Surrogate-model predictions

We ran ML-estimated HSE06 on a Te–Na defect pair (Te_C–Na_i) in diamond (carbon) (remark: shallow levels aren't counted) and found that its triple donor level (3+/2+) above E_v is 1.69 eV. We ran ML-HSE06 on B on C's site next to interstitial O in 3C-SiC in F-43m (remark: shallow levels aren't counted) and found that its acceptor level (0/-) above E_v is 1.8 eV. When a F–Se defect pair (F_O–Se_O) in magnesium monoxide (MgO) is calculated with ML-HSE06 (remark: shallow levels aren't counted), the transition level (+/-) above E_v is 6.49 eV. When a La–S defect pair (La_Al–S_O) in sapphire (aluminum(III) oxide) is calculated with ML-estimated HSE06 (remark: shallow levels aren't counted), the donor level (+/0) above E_v is 2.14 eV. When a Cl–Ni defect pair (Cl_i–Ni_i) in elemental silicon (Si) is calculated with surrogate HSE06 (remark: shallow levels aren't counted), the donor level (+/0) above E_v is 1.02 eV. We ran ML-predicted HSE06 on a Be–Cl defect pair (Be_Al–Cl_i) in aluminium nitride (AlN) (remark: shallow levels aren't counted) and found that its double acceptor level (-/2-) above E_v is 4.12 eV. When a Na–K defect pair (Na_Si–K_i) in low quartz (silicon(IV) oxide) is calculated with ML-predicted HSE06 (remark: shallow levels aren't counted), the acceptor level (0/-) above E_v is 2.7 eV. We ran ML-estimated HSE06 on a Sc–Cu defect pair (Sc_B–Cu_i) in hexagonal boron nitride (remark: shallow levels aren't counted) and found that its donor level (+/0) above E_v is 3.71 eV.